# Learned estimates of DFT results (not calculations)

Q: What does ML-r2SCAN give for cubic La7Sc3Zn33Ga7 (space group F-43m, #216)?
A: The interband imaginary permittivity ε″ at 2 eV is 30.7.

Task: estimate the ML-r2SCAN+rVV10 result for orthorhombic Ag2LaTe3 (space group Cmcm, #63).
Answer: plasma frequency along the direction where it is highest 3.42 eV

Task: estimate the ML-r2SCAN result for tetragonal CaIn4Ga4 (space group I4/mmm, #139).
Answer: atomic volume 22.8 A^3/atom

Q: What does ML-r2SCAN give for orthorhombic In3IrRh2 (space group Cmmm, #65)?
A: The atomic volume is 16.6 A^3/atom.